Estimates, from a fitted model

ML-estimated volume per atom [Å³]
BaLiNdSe3 (space group No. 63) = 27.3
CaCeFe4H2O8 = 10.96
BiGaS5Sr2 = 24.7
Cu2H16C3S3N2O14 (space group No. 2) = 9.43
Ag2PTm = 19.05
Ca4O15Ru3Ta2 = 11.91
FeKO8W2 = 16.25
AsO3Rb = 17.48
Cs2Sb4S7 (space group C2/c) = 29.7
EuIr3Si2 = 16.36
HoNaO6WZn = 11.72
B4Br2Cl6H4MgN8 = 16.81
Bi2W5O13 (space group P-1) = 13.78
Cu2Fe2PtS6 = 17.79
GdHg3In7O15 = 13.48
AsHfTe = 22.1
I7Tb6 = 33.0
H4PbS6Se2 = 19.53
Cs4O12Ti5 = 17.49
Ti5C12O12 = 13.76
H3O3PSi2Sr = 13.80
Ag2CdI4 = 36.6
PrInS1.9Mn0.1O = 19.83
Ba2Nb2MoO10 = 14.98
Cl7Cs3Pt = 32.1
BrCF3S = 18.88
Li2IrF6 = 10.91
Ce0.96Nd0.04O1.925 = 13.40
Br4H4Mn3O2Re = 18.03
Ge2SnTb2 = 22.8
B3Cd4KO9 = 12.77
ClH13NO6Si = 9.21